Approximate values: calculated results with some random noise added.

The approximate r2SCAN (VASP, relaxed) result for the change in electron Schottky barrier height of the Al-doped a-Mo0.33Si0.67/Si contact (sample 1, dopant on Si site 1 in plane 2, with 4 Si neighbors) is 0.23 eV.
[approximate r2SCAN (VASP, relaxed)] The change in electron Schottky barrier height for substitutional S on Si site 2 (4 Ti, 1 Ge and 3 Si neighbors) in the amorphous Ti0.50(Si,Ge)0.50 contact layer on Si0.5Ge0.5 (sample 24) is -0.03 eV.
The predicted change in electron Schottky barrier height for the Sb-doped a-Ti0.50Si0.50/Si contact (sample 17, dopant on Si site 1 in plane 4, with 4 Si neighbors), using approximate r2SCAN (VASP, relaxed), is -0.65 eV.
The change in electron Schottky barrier height obtained with approximate r2SCAN (Ansatz, unrelaxed) for the Ga-doped a-Co0.50Si0.50/Si contact (sample 2, dopant on Si site 1 in plane 4, with 4 Si neighbors) is 0.29 eV.
The approximate r2SCAN (VASP, relaxed) number for the change in electron Schottky barrier height of Se in a void on the film side of the a-Ti0.50Si0.50/Si interface (wide sample 6, site 1, coordinated by 1 Ti and 7 Si) is -0.24 eV.
For the Sb-doped a-Mo0.33Si0.67/Si contact (sample 3, dopant on Si site 1 in plane 5, with 4 Si neighbors), we find the approximate r2SCAN (VASP, relaxed, spin orbit: False) change in electron Schottky barrier height to be -1.3 eV.
For C in a void of the film (site 2, with 1 Ti as neighbours) at a contact of amorphous Ti0.50Si0.50 on Si, sample 4, we find the approximate r2SCAN (VASP, relaxed, k points: 4) change in electron Schottky barrier height to be 0.4 eV.
